A fitted model's guesses for materials that may not exist

Task: estimate the ML-r2SCAN meta-GGA result for TaPO5 in Cc.
Answer: predicted smallest valence-to-conduction band separation at the same k-point 4.1 eV

Task: estimate the ML-r2SCAN meta-GGA result for trigonal Zr₂Pt₃Sb in P3̄m1.
Answer: total density of states (TDOS) at EF 0.50 per eV per atom

Task: estimate the ML-r2SCAN meta-GGA result for monoclinic K₃In₃Al in C2/m.
Answer: Debye temperature 186 K

Q: What does ML-r2SCAN meta-GGA give for tetragonal Ca₅AgGa₄ in P4/mmm?
A: The interband ε2 at 0.75 eV is 26.

Q: What does ML-r2SCAN meta-GGA give for Y2MgRh4Si3 in P-4m2?
A: The transverse sound velocity is 2.4 km s⁻¹.

Q: What does ML-HSE06 + SOC give for the interface of InₓGa₁₋ₓP (x = 0.75) with AlAs₀.₇₅P₀.₁₂₅Sb₀.₁₂₅, strained to GaAs (001)?
A: The predicted band gap of AlAs₀.₇₅P₀.₁₂₅Sb₀.₁₂₅ is 1.6 eV.

Q: What does ML-r2SCAN+rVV10 give for R3̄ CaPdF₆(011̄2) with a P6₃/mmc Zr₃Al₃C₅(0001) overlayer?
A: The smallest cross-interface atomic separation is 1.7 Å.

Q: What does ML-r2SCAN+rVV10 give for P2₁/m Bi₂In₄S₉(100) with a F4̄3m BN(100) overlayer?
A: The smallest cross-interface atomic separation is 1.8 Å.